## CrFeNi6 (P4/mmm)
ML-r2SCAN meta-GGA results
imaginary dielectric function ε_2(633 nm): 35.9

## Sc4NiRh3 (P4/mmm)
ML-r2SCAN meta-GGA results
imaginary dielectric function ε_2(633 nm): 9.0

## C4MnMo3V8 (R-3m)
ML-r2SCAN meta-GGA results
imaginary dielectric function ε_2(633 nm): 28.6

## IrZn8Zr3 (R3m)
ML-r2SCAN meta-GGA results
imaginary dielectric function ε_2(633 nm): 21.8

## In2SeZr (P4/mmm)
ML-r²SCAN+rVV10 results
imaginary dielectric function ε_2(633 nm): 18.2

## PdRu4 (C2/m)
ML-r2SCAN meta-GGA results
imaginary dielectric function ε_2(633 nm): 42.2

## Cu7Ga12La2 (P-3)
ML-r2SCAN meta-GGA results
imaginary dielectric function ε_2(633 nm): 30.2

## AuInIr (C2/m)
ML-r2SCAN meta-GGA results
imaginary dielectric function ε_2(633 nm): 20.8

## RuScZnGe (F-43m)
ML-r2SCAN meta-GGA results
imaginary dielectric function ε_2(633 nm): 17.3

## Mg3Ti6Mn10Nb4In12Pd6 (Pm)
ML-r2SCAN meta-GGA results
imaginary dielectric function ε_2(633 nm): 22.2

## AlMnY2 (P4/mmm)
ML-r2SCAN meta-GGA results
imaginary dielectric function ε_2(633 nm): 16.1

## B8Nb2TaTc3W2 (P4/nmm)
ML-r2SCAN meta-GGA results
imaginary dielectric function ε_2(633 nm): 25.2

## B2Cu6Rh3Y16Zn3 (P6/mmm)
ML-r2SCAN meta-GGA results
imaginary dielectric function ε_2(633 nm): 15.4

## Ag5Dy3Er2Zn5 (P6_3/mmc)
ML-r2SCAN meta-GGA results
imaginary dielectric function ε_2(633 nm): 13.4

## PdSi2SrZn (Imm2)
ML-r2SCAN meta-GGA results
imaginary dielectric function ε_2(633 nm): 11.3

## Au3Zn5 (Cmmm)
ML-r2SCAN meta-GGA results
imaginary dielectric function ε_2(633 nm): 17.7